Predictions of a model fitted to DFT for known or invented materials (not calculations):

1. Al3Pt2RhW3 [P-6, #174]: ML-r²SCAN unscreened plasma frequency 2.76 eV
2. ZnGeP2(100)/La2O2S(0001) stack: ML-r2SCAN+rVV10 with HSE06 band edges valence band lineup (film measured from the substrate) 1.82 eV
3. W8MoCd [C2/m]: ML-r²SCAN intrinsic resistivity at 300 K 18.0 μΩ cm
4. β-Al0.25In0.25Ga1.5O3/β-(Al0.625Ga0.375)2O3 grown on β-In0.25Ga1.75O3(010): an ML model of a dielectric-dependent hybrid + SOC (remark: this method failed a lab check) conduction band lineup (second layer measured from the first layer) 1.19 eV
5. ZnCdS (Zn fraction 0.5)/AlP grown on AlAs0.5625P0.4375(001): ML-HSE06 + SOC (remark: this method failed a lab check) valence band lineup (first layer measured from the second layer) -0.64 eV
6. Lu2O2Te [Amm2, #38]: ML-r²SCAN shear modulus 38.6 GPa
7. ZnCuP2O7 [P-1, #2]: ML-r2SCAN and HSE06 high-frequency dielectric constant 3.02
8. a-(ZnO)0.51(GeO2)0.49: ML-r2SCAN with HSE06's shift (remark: a learned potential made the glass; this method failed a lab check) estimated Tauc gap 3.31 eV
9. Ga6Pr (201) [P4/nbm, #125]: ML-r²SCAN vacuum work function 4.09 eV
10. Nb4TaCu15S20 (101) [P-42m, #111]: ML-r²SCAN specific surface energy 0.59 J/m2
11. Mo3VFeCaO14 [P21, #4]: ML-r2SCAN+U formation energy per atom -2.17 eV atom⁻¹
12. a-Si12Sb10Te69S9 (at.%): ML-r2SCAN+rVV10 (remark: a learned potential made the glass) ΔE_form -0.02 eV atom⁻¹
13. InSb(110)/HgCdO2(11-1) junction: ML-r2SCAN+rVV10 (remark: this method failed a lab check) work of separation 0.68 J/m2
14. PuAcCaO6 [P-31c, #163]: ML-HSE06 estimated bandgap energy 3.32 eV
15. Y2TeO6 [P21/c, #14], native O interstitial (O_i): ML-r2SCAN with HSE06 band edges (remark: further charges may be stable) (+/0) level relative to the valence band maximum 1.48 eV
16. CaZrO3(010)/MoSe2(0001) stack: ML-r2SCAN+rVV10 with HSE06 band edges valence band lineup (film measured from the substrate) -1.41 eV
17. a-Si0.87Ti0.13O1.85N0.1: ML-r2SCAN with HSE06's shift (remark: a learned potential made the glass; this method failed a lab check) estimated Tauc gap 4.60 eV
18. A15 tungsten, dilute Pt solute: ML-r²SCAN heat of solution ΔH_sol from the pure element -0.06 eV
19. Pd5B2 on AlN(0001): ML-r2SCAN with HSE06 band edges (remark: this method failed a lab check) n-type Schottky barrier 2.86 eV
20. P4/nmm BiOF(001) on Cmcm Ta3N5(001): ML-r2SCAN+rVV10 with HSE06 band edges valence band lineup (film measured from the substrate) -2.74 eV
21. MgRu2Sn [Pm]: ML-HSE06 estimated bandgap energy 0.00 eV
22. Zn3NiS4 [I-42m, #121]: ML-r²SCAN (remark: without LO-TO splitting) top zone-centre optical mode 335 cm-1
23. Ir contact on O-terminated diamond(001): ML-r²SCAN specific interfacial energy 1.49 J/m2
24. HgPd4Te3 [Imm2], (101) surface: ML-r²SCAN specific surface energy 0.48 J/m2